Estimates, from a fitted model

Columns: ML-estimated mean atomic volume [Å³]; ML-estimated bulk modulus [GPa]
Rb3Mo2I9 | 39 13
Cs5O6AgSe27 | 29 14
Sr3Mn2Cu2S2O5 | 14.4 90
Mg2B2CO7 | 9.3 120
Y3SN | 20 100
W6Br2O11 (#11) | 14.1 100
NaCdGeP2 | 22 47
SrCo2Sb2O8 | 12.4 110
La3AlCuS7 | 23 64
SeMo6 | 15.8 230
Na4Ga3Ge3ClO12 | 15.6 60
Y7C2Br12N | 28 28
RbZr2As3O12 | 16.0 54
Na2MoO2F4 | 14.0 32
H8C5SClO2 | 10.5 12
Ge3Pd2 | 16.7 120